Estimated by a model fitted to DFT

At the ML-HSE06 level, a Cd–Si defect pair (Cd_Ga–Si_P) in GaP shows a pairing energy ((Cd_Ga–Si_P)^{0} formed from Cd_Ga^{-} + Si_P^{-} + 2 h⁺, > 0 is attractive) of 0.2 eV. According to ML-estimated HSE06, a Mg–Nb defect pair (Mg_Al–Nb_Al) in theta-Al2O3 has a pairing energy (neutral defects, > 0 is attractive) of 4.41 eV. According to ML-HSE06, an As–Cu defect pair (As_N–Cu_Ga) in GaN has a pairing energy ((As_N–Cu_Ga)^{0} formed from As_N^{0} + Cu_Ga^{0}, > 0 is attractive) of 1.66 eV. According to ML-estimated HSE06, S on N's site next to interstitial F in Si2N2O in Cmc21 has a pairing energy (neutral defects, > 0 is attractive) of 5.75 eV. According to ML-estimated HSE06, Br on As's site next to Ta on Al's site in zinc-blende AlAs in F-43m has a pairing energy ((Br_As–Ta_Al)^{0} formed from Br_As^{0} + Ta_Al^{0}, > 0 is attractive) of 0.76 eV. At the ML-estimated HSE06 level, an In–vacancy defect pair (In_Hf–V_Hf) in monoclinic HfO2 in P21/c shows a pairing energy (E_F = E_v + E_g/2, > 0 is attractive) of -0.66 eV. At the estimated HSE06 level, Sc on B's site next to Sr on B's site in h-BN in P63/mmc shows a pairing energy (n-type limit, E_F = E_c, > 0 is attractive) of 0.49 eV. At the ML-estimated HSE06 level, an O–Si defect pair (O_S–Si_S) in 2H-MoS2 shows a pairing energy (E_F = E_v + E_g/2, > 0 is attractive) of 0.19 eV. At the surrogate HSE06 level, a Na–Zn defect pair (Na_Sn–Zn_Sn) in tetragonal rutile SnO2 shows a pairing energy ((Na_Sn–Zn_Sn)^{4-} formed from Na_Sn^{2-} + Zn_Sn^{2-}, > 0 is attractive) of -0.78 eV. At the estimated HSE06 level, a vacancy adjacent to an interstitial vanadium atom in cubic diamond (C) shows a pairing energy ((V_C–vanadium_i)^{+} formed from V_C^{0} + vanadium_i^{+}, > 0 is attractive) of 7.33 eV. According to ML-estimated HSE06, a Cu–vacancy defect pair (Cu_Si–V_O) in hafnon (HfSiO4) has a pairing energy ((Cu_Si–V_O)^{-} formed from Cu_Si^{2-} + V_O^{+}, > 0 is attractive) of 4.35 eV. At the ML-HSE06 level, Ti on In's site next to interstitial Cr in bixbyite In2O3 in Ia-3 shows a pairing energy ((Ti_In–Cr_i)^{4+} formed from Ti_In^{+} + Cr_i^{3+}, > 0 is attractive) of -0.83 eV. At the surrogate HSE06 level, a Be–W defect pair (Be_Ga–W_Ga) in β-Ga2O3 shows a pairing energy ((Be_Ga–W_Ga)^{0} formed from Be_Ga^{-} + W_Ga^{+}, > 0 is attractive) of 0.51 eV. According to ML-estimated HSE06, an Ag–S defect pair (Ag_C–S_C) in 4H-SiC in P63mc has a pairing energy (n-type limit, E_F = E_c, > 0 is attractive) of 1.44 eV. According to estimated HSE06, a Li–Y defect pair (Li_Zn–Y_Zn) in ZnO has a pairing energy (E_F = E_v + E_g/2, > 0 is attractive) of 0.62 eV. At the surrogate HSE06 level, Si on O's site next to a vacancy of O in tetragonal SrTiO3 in I4/mcm shows a pairing energy ((Si_O–V_O)^{0} formed from Si_O^{2-} + V_O^{2+}, > 0 is attractive) of 0.49 eV. At the ML-HSE06 level, a C–Ni defect pair (C_i–Ni_i) in ZnSe shows a pairing energy (neutral defects, > 0 is attractive) of 0.71 eV. According to estimated HSE06, a vacancy of O next to interstitial Ni in rutile GeO2 in P42/mnm has a pairing energy ((V_O–Ni_i)^{2+} formed from V_O^{+} + Ni_i^{+}, > 0 is attractive) of 0.88 eV. According to estimated HSE06, a P–Na defect pair (P_Zr–Na_i) in monoclinic ZrO2 has a pairing energy ((P_Zr–Na_i)^{2-} formed from P_Zr^{3-} + Na_i^{+}, > 0 is attractive) of 1.56 eV. According to surrogate HSE06, Be on Si's site next to interstitial Cr in zinc-blende SiGe in F-43m (an ordered alloy) has a pairing energy ((Be_Si–Cr_i)^{0} formed from Be_Si^{2-} + Cr_i^{2+}, > 0 is attractive) of 1.69 eV. At the estimated HSE06 level, a Ta–Ti defect pair (Ta_Si–Ti_Si) in β-Si3N4 shows a pairing energy (neutral defects, > 0 is attractive) of 1.28 eV. At the ML-predicted HSE06 level, a W–Zr defect pair (W_In–Zr_In) in InP shows a pairing energy (E_F = E_v + E_g/2, > 0 is attractive) of -0.18 eV. At the ML-predicted HSE06 level, a Be–O defect pair (Be_Ga–O_i) in GaAs shows a pairing energy ((Be_Ga–O_i)^{-} formed from Be_Ga^{-} + O_i^{0}, > 0 is attractive) of 0.35 eV. According to ML-predicted HSE06, a Se–W defect pair (Se_S–W_Zn) in cubic ZnS has a pairing energy (neutral defects, > 0 is attractive) of 0.32 eV. According to ML-HSE06, Mo on Cu's site next to Sn on Cu's site in Cu2O in Pn-3m has a pairing energy (neutral defects, > 0 is attractive) of 0.5 eV. At the ML-predicted HSE06 level, a C–F defect pair (C_i–F_i) in ZnTe shows a pairing energy (p-type limit, E_F = E_v, > 0 is attractive) of 1.02 eV. According to ML-HSE06, a Mn–Sr defect pair (Mn_In–Sr_Ga) in CuAu-I ordered In0.5Ga0.5As (modeled as an ordered alloy) has a pairing energy (n-type limit, E_F = E_c, > 0 is attractive) of -0.15 eV. According to ML-predicted HSE06, a Ca–Ga defect pair (Ca_Al–Ga_N) in AlN has a pairing energy (neutral defects, > 0 is attractive) of 2.39 eV. At the ML-HSE06 level, a Mg–Co defect pair (Mg_La–Co_i) in hexagonal La2O3 in P-3m1 shows a pairing energy ((Mg_La–Co_i)^{2-} formed from Mg_La^{-} + Co_i^{-}, > 0 is attractive) of 0.43 eV. According to ML-HSE06, a Lu–P defect pair (Lu_Hf–P_Zr) in ordered Hf0.5Zr0.5O2 in Pc (modeled as an ordered alloy) has a pairing energy ((Lu_Hf–P_Zr)^{2-} formed from Lu_Hf^{-} + P_Zr^{-}, > 0 is attractive) of 0.08 eV. At the ML-predicted HSE06 level, a Cr–H defect pair (Cr_i–H_i) in low quartz (SiO2) shows a pairing energy (E_F = E_v + E_g/2, > 0 is attractive) of 0.8 eV. At the estimated HSE06 level, a B–Be defect pair (B_Sn–Be_i) in alpha-SnO in P4/nmm shows a pairing energy ((B_Sn–Be_i)^{+} formed from B_Sn^{-} + Be_i^{2+}, > 0 is attractive) of 1.57 eV.